Task: estimate the ML-r2SCAN with HSE06 band edges result for a film of VIr on AlAs (001) (remark: this method failed a lab check).
Answer: hole injection barrier 1.11 eV

Q: What does ML-DFT-HSE06 give for tetragonal VMnMgF₆ [P4₂nm]?
A: The optical index n is 1.477.

Q: What does ML-DFT-r2SCAN give for cubic Ni₄YSi [F-43m]?
A: The total magnon bandwidth W_mag is 66 meV.

Task: estimate the ML-DFT-r2SCAN result for cubic CdPb₃Se₄ [Pm-3m].
Answer: transverse acoustic velocity 1.88 km/s

Q: What does ML-DFT-r2SCAN give for LiNdSmNi4 [Ama2]?
A: The lowest-energy plasmon is 11.5 eV.

Task: estimate the ML-r2SCAN shifted to the HSE06 gap result for trigonal CeLaO₂S [P3m1].
Answer: direct contribution to the absorption coefficient at 589 nm 0.0 per μm

Task: estimate the ML-DFT-r2SCAN result for the neutral S vacancy (V_S) in orthorhombic Bi₂SO₆ [Pca2₁] (S-rich conditions).
Answer: formation energy before geometry optimization 14.9 eV

Task: estimate the ML-r2SCAN+rVV10 and r2SCAN result for rhombohedral CdLaSr₁₁TeAsP₁₀ [R3m].
Answer: polaron binding energy E_pol (electron) 30 meV

Q: What does ML-r2SCAN + SOC give for TlK2AlF6 [R-3]?
A: The valence-band spin splitting is 0.00 meV.

Task: estimate the ML-DFT-r2SCAN result for cubic Au₄Sn₄MnZr [Im-3m].
Answer: bulk modulus 91 GPa

Task: estimate the ML-r2SCAN+U and HSE06 result for NiInCr4Se8 [F-43m].
Answer: maximum shear piezoelectric coefficient d 1.78 pC/N

Task: estimate the ML-DFT-r2SCAN result for orthorhombic CuBaP₂ [Cmcm].
Answer: spin polarisation at the Fermi level 6 %

Task: estimate the ML-r2SCAN with HSE06's shift result for amorphous (Ta₂O₅)₀.₇₅₄(TiO₂)₀.₂₄₆ (remark: a learned potential made the glass; this method failed a lab check).
Answer: n(633 nm) 2.142

Task: estimate the ML-DFT-r2SCAN result for monoclinic NbTaSc₂O₈ [C2/c].
Answer: optical index n 2.23

Q: What does ML-DFT-r2SCAN give for monoclinic NbTi₅Se₆ [C2/m]?
A: The stiffness matrix element C33 is 174 GPa.

Q: What does ML-DFT-r2SCAN give for HfTi2Te [Cmcm]?
A: The Poisson's ratio is 0.333.

Task: estimate the ML-r2SCAN + SOC result for rhombohedral Hg₇Cs₆Te₇Br₁₄ [R32].
Answer: conduction-band spin-splitting coefficient α 0.1801 eV Å

Q: What does ML-r2SCAN+rVV10 give for rhombohedral FeLaN₂ [R-3m]?
A: The net magnetization is 0.000 T.

Task: estimate the ML-r2SCAN + SOC result for Li4ZnP2 [Cc].
Answer: SOC-corrected r2SCAN band gap 1.54 eV

Q: What does ML-DFT-r2SCAN give for orthorhombic Ga₂ZnPt [Cmcm]?
A: The absorptive part ε2 of the complex permittivity for 633 nm light is 22.4.

Task: estimate the ML-DFT-r2SCAN result for cubic FeZnLaBa [F-43m].
Answer: Poisson's ratio 0.290

Task: estimate the ML-r2SCAN + SOC result for triclinic Fe₂SBr₂ [P-1].
Answer: conduction-band spin-splitting coefficient α 0.0000 eV Å

Task: estimate the ML-DFT-r2SCAN result for orthorhombic Ga₃Cu₂Ba [Cmcm].
Answer: min. plasma freq. 2.34 eV

Task: estimate the ML-DFT-r2SCAN result for tetragonal In₃YCa₂₀K₁₆ [P4/mmm].
Answer: −ε1/ε2 at 633 nm 2.03